* InGaSb2 (100) [zincblende (110)]/BaSnO3 (100) heterojunction: ML-r²SCAN+rVV10 with HSE06 band edges valence offset (film less substrate) 2.9 eV
* KBr (100)/Si3Ge (210) [diamond structure (310)] heterojunction: ML-r²SCAN+rVV10 with HSE06 band edges valence offset (film less substrate) -2.9 eV
* InN (11-20)/InSb (110) heterojunction: ML-r²SCAN+rVV10 with HSE06 band edges valence offset (film less substrate) -1.2 eV
* P-4m2 Si3Ge(210) [diamond structure (310)] on Fm-3m CsF(100): ML-r²SCAN+rVV10 with HSE06 band edges valence offset (film less substrate) 4.2 eV
* InTaO4 (010)/Ge2As2Te5 (0001) heterojunction: ML-r²SCAN+rVV10 with HSE06 band edges valence offset (film less substrate) -2.7 eV
* P63/mmc GaS(0001) on Fm-3m ZrO2(110): ML-r²SCAN+rVV10 with HSE06 band edges valence offset (film less substrate) 0.2 eV
* SrS (100)/SnTe (110) heterojunction: ML-r²SCAN+rVV10 with HSE06 band edges valence offset (film less substrate) -1.9 eV
* CuInTe2 (110)/La2O2Te (103) heterojunction: ML-r²SCAN+rVV10 with HSE06 band edges valence offset (film less substrate) 0.5 eV
* NaYS2 (0001)/rhombohedral InSe (0001) heterojunction: ML-r²SCAN+rVV10 with HSE06 band edges valence offset (film less substrate) 1.0 eV
* ScAl3N4 (010) [wurtzite (11-20)]/Lu2Sn2O7 (110) heterojunction, lattice match 2: ML-r²SCAN+rVV10 with HSE06 band edges valence offset (film less substrate) 1.3 eV
* BaSe (100)/GaP (110) heterojunction: ML-r²SCAN+rVV10 with HSE06 band edges valence offset (film less substrate) -0.4 eV
* Fm-3m BaF2(111) on P42/mnm TiO2(100), fit 2: ML-r²SCAN+rVV10 with HSE06 band edges valence offset (film less substrate) -2.2 eV
* Li2CeN2 (0001)/orthorhombic CaSnO3 (100) heterojunction, lattice match 2: ML-r²SCAN+rVV10 with HSE06 band edges valence offset (film less substrate) 3.1 eV
* Ba3GeO (010)/Li2Te (110) heterojunction: ML-r²SCAN+rVV10 with HSE06 band edges valence offset (film less substrate) 2.3 eV
* SiC2N4 (100)/HfGeO4 (001) heterojunction: ML-r²SCAN+rVV10 with HSE06 band edges valence offset (film less substrate) 1.5 eV
* Pnma CaSnO3(001) on Pm-3m Ca3PN(110): ML-r²SCAN+rVV10 with HSE06 band edges valence offset (film less substrate) -3.9 eV
* rhombohedral GeTe (11-20)/MgAl2O4 (110) heterojunction: ML-r²SCAN+rVV10 with HSE06 band edges valence offset (film less substrate) 4.1 eV
* BaSrTi2O6 (110) [perovskite (100)]/Cu2CdSnTe4 (001) heterojunction: ML-r²SCAN+rVV10 with HSE06 band edges valence offset (film less substrate) -2.3 eV
* TiO2 (112) [I4_1/amd]/LaRhO3 (001) heterojunction, lattice match 3: ML-r²SCAN+rVV10 with HSE06 band edges valence offset (film less substrate) -1.5 eV
* LiRhO2 (10-14)/SrTiO3 (110) heterojunction: ML-r²SCAN+rVV10 with HSE06 band edges valence offset (film less substrate) 1.7 eV
* BaTe (100)/CuAlS2 (110) heterojunction: ML-r²SCAN+rVV10 with HSE06 band edges valence offset (film less substrate) 0.4 eV
* PbS (100)/Y2MoO6 (010) heterojunction: ML-r²SCAN+rVV10 with HSE06 band edges valence offset (film less substrate) 2.7 eV
* CdBr2 (0001) [4H polytype]/Pr2O2Te (101) heterojunction: ML-r²SCAN+rVV10 with HSE06 band edges (remark: 4f levels left out) valence offset (film less substrate) -4.0 eV
* SrMg2N2 (0001)/YF3 (101) heterojunction: ML-r²SCAN+rVV10 with HSE06 band edges valence offset (film less substrate) 6.5 eV